Estimated by a model fitted to DFT

compound, theory, remark, ideal work of separation [J m-2]
trigonal SrMg2N2(10-11) with a cubic NiAl(111) overlayer, ML-estimated r²SCAN+rVV10, this method failed a lab check: work of separation, 1.7
trigonal CaZn2P2(10-11) with an orthorhombic AlGaN2(010) [wurtzite (10-10)] overlayer, ML-estimated r²SCAN+rVV10, -, 1.1
N-terminated ε-Fe2N-type Ta2N(0001) covered by Pt(111), ML-estimated r²SCAN+rVV10, "this method has passed no lab check, and failed one on pairs that react", 2.5
R-3m B6O(10-11) on Pnma GeSe(100), ML-estimated r²SCAN+rVV10, -, 1.8
cubic Rb2SnCl6(111) with a tetragonal CoPt(101) overlayer, ML-estimated r²SCAN+rVV10, this method failed a lab check: work of separation, 0.5
hexagonal InN(11-20) with a tetragonal Sr2TiO4(110) overlayer, ML-estimated r²SCAN+rVV10, -, 1
orthorhombic Sr2PdO3(001) with a hexagonal Tb(0001) overlayer, ML-estimated r²SCAN+rVV10, this method failed a lab check: work of separation, 1.9
hcp Er(10-10) with an oP10-CrB4(100) overlayer, ML-estimated r²SCAN+rVV10, -, 4.8
Pm-3m PrCd(111) on P63/mmc Ti(10-11), ML-estimated r²SCAN+rVV10, -, 2.7
MoSi2-type OsAl2(001) with a tetragonal Sr4As2O(001) overlayer, ML-estimated r²SCAN+rVV10, -, 1.2
cubic RbCl(110) with a SiC(110) (F-43m) overlayer, ML-estimated r²SCAN+rVV10, -, 0.5
Fm-3m Ir2P(111) on P-62m Pt2Ge(10-10), ML-estimated r²SCAN+rVV10, -, 3.4
orthorhombic P(010) with a cubic Ir(100) overlayer, ML-estimated r²SCAN+rVV10, this method failed a lab check: work of separation, 3.6
PbFCl-type CaHBr(001) with a hexagonal Ru(0001) overlayer, ML-estimated r²SCAN+rVV10, this method failed a lab check: work of separation, 0.4
body-centered tetragonal In(101) with a Cu3Au-type PaIr3(100) overlayer, ML-estimated r²SCAN+rVV10, -, 3.6
CsCl-type SmRh(111) with a hcp Lu(0001) overlayer, ML-estimated r²SCAN+rVV10, -, 3.4
tetragonal NbPd3(001) with a hcp Os(0001) overlayer, ML-estimated r²SCAN+rVV10, -, 5.6
Pm-3m YB6(111) on P-6m2 GaSe(0001), ML-estimated r²SCAN+rVV10, this method failed a lab check: work of separation, 0.3
C15 YPt2(111) with a cubic YIr2(111) overlayer, ML-estimated r²SCAN+rVV10, -, 4.9
TiO2(110) (rutile type) covered by Sc(0001), ML-estimated r²SCAN+rVV10, this method failed a lab check: a work of adhesion's change between two substrates, 3.6
hexagonal NdGa2(10-11) with a cubic LiZn(111) overlayer, ML-estimated r²SCAN+rVV10, -, 1.6
hexagonal Ru(0001) with a tetragonal V5Si3(110) overlayer, ML-estimated r²SCAN+rVV10, -, 5.7
tetragonal AgInS2(101) with an orthorhombic W2C(010) overlayer, ML-estimated r²SCAN+rVV10, this method failed a lab check: work of separation, 2.6
Fm-3m PtSn2(111) on Fm-3m SrF2(111), ML-estimated r²SCAN+rVV10, this method failed a lab check: work of separation, 0.3
rhombohedral CaCN2(11-20) with a cubic NiAl(110) overlayer, ML-estimated r²SCAN+rVV10, this method failed a lab check: work of separation, 0.7
hexagonal CaAgAs(10-10) with an orthorhombic BaCu2Se2(101) overlayer, ML-estimated r²SCAN+rVV10, -, 1.5
Fm-3m Au(111) on Cmc21 BaZnF4(110), ML-estimated r²SCAN+rVV10, this method failed a lab check: work of separation, 0.4
hcp Er(0001) with a cubic AcH2(111) overlayer, ML-estimated r²SCAN+rVV10, -, 1.7
tetragonal Hf3Te2(001) with a fcc Ag(111) overlayer, ML-estimated r²SCAN+rVV10, -, 0.8
scheelite-type SrZnF4(001) with an oP10-CrB4(101) overlayer, ML-estimated r²SCAN+rVV10, this method failed a lab check: work of separation, 0.9
hexagonal BN(0001) with a chalcopyrite AgGaTe2(110) overlayer, ML-estimated r²SCAN+rVV10, -, 0.2
ζ-Fe2N-type W2C(101) covered by Al(001), ML-estimated r²SCAN+rVV10, "this method has passed no lab check, and failed one on pairs that react", 3.7